In place of calculations or measurements, all entries below give a machine-learned model's estimate of what the named method would yield. Some random noise has been added.

Note on gold (111) on rhodium silicide (001) with S at an areal density of 3.7 nm^-2 where the two meet (remark: not checked against measurements): relaxed film-substrate work of separation with estimated r²SCAN is 0.46 J/m².
Density functional theory with estimated r²SCAN puts the separation energy per unit area (after relaxation, impurity kept on the side that minimizes the energy) for platinum (001) in contact with ruthenium dioxide (110) across an interface containing 1.2e15 atoms/cm² of Al (remark: not checked against measurements) at 3.7 J/m².
The separation energy per unit area (after relaxation, impurity kept on the side that minimizes the energy) that estimated r2SCAN+rVV10 assigns to a film of barium (110) on Zr-terminated zirconium diboride (0001) with 8.7 atoms of O per square nanometre at the interface (remark: this method has passed no lab check, and failed one on pairs that react) is 1.5 J/m².
In estimated r2SCAN+rVV10, the work of separation associated with the bismuth (0001)/C49-type titanium disilicide (010) stack with F at an areal density of 10.6 nm^-2 between the layers (remark: this method has passed no lab check, and failed one on pairs that react) is about 0.3 J/m².
What does estimated r²SCAN give for the interfacial work of separation (both surfaces relaxed, impurity retained by the one that binds it more strongly) of an interface holding N at a coverage of 3/4 ML between tin (100) and rhenium diboride (11-20) (remark: not checked against measurements)? 0.82 J/m².
The relaxed separation work that estimated r2SCAN+rVV10 assigns to the interface between niobium (110) and tantalum hemicarbide (01-11) containing 8.0e14 Cr atoms per square centimetre (remark: this method has passed no lab check, and failed one on pairs that react) is about 4.4 J/m².
For the work of separation (relaxed separated slabs minus the joined interface, per unit area, with the impurity on its preferred side) for palladium (111) on zinc oxide (11-20) with an amount of N equivalent to 0.85 ML trapped beneath the film (remark: this method failed a lab check: a work of adhesion's change between two substrates), the estimated r2SCAN+rVV10 value is about 0.2 J/m².
Estimated r2SCAN+rVV10 work of separation (relaxed, with the impurity staying on whichever surface gives the lower energy) for an interface holding Cl at 0.80 monolayer coverage between tin (100) and β-gallia-type alumina (100) (remark: this method failed a lab check: a work of adhesion's change between two substrates): 0.5 J/m².
For indium (101) on Mo-terminated dimolybdenum boride (001) with N at 1.25 monolayer coverage trapped beneath the film (remark: this method has passed no lab check, and failed one on pairs that react), we find the estimated r2SCAN+rVV10 separation energy per unit area (after relaxation, impurity kept on the side that minimizes the energy) to be 1.4 J/m².
Method: estimated r2SCAN+rVV10; property: work of separation; structure: an interface holding 5.4 S atoms per square nanometre between lead (001) and rhodium silicide (110) (remark: this method has passed no lab check, and failed one on pairs that react); value: about 0.4 J/m².
In the case of the antimony (0001)/lanthanum oxyorthosilicate (100) junction incorporating Ti impurities at 1.3e15 cm⁻² (remark: not checked against measurements), the relaxed separation energy per unit area from estimated r²SCAN is 0.15 J/m².
Result for the nickel monoaluminide (110)/N-terminated ε-TaN-type tantalum nitride (11-21) interface with an amount of Si equivalent to 0.17 ML (remark: this method has passed no lab check, and failed one on pairs that react), estimated r2SCAN+rVV10 level, relaxed work of separation: 2.50 J/m².
Estimated r²SCAN | the silver (001)/tin dioxide (101) stack with S impurities at 1.0e15 cm⁻² between the layers (remark: not checked against measurements) | work of separation | 0.37 J/m²
In the case of the CuZn (110)/molybdenum diboride (01-12) interface with P at a coverage of 1/4 ML (remark: this method has passed no lab check, and failed one on pairs that react), the impurity-modified work of separation from estimated r2SCAN+rVV10 is 2.34 J/m².
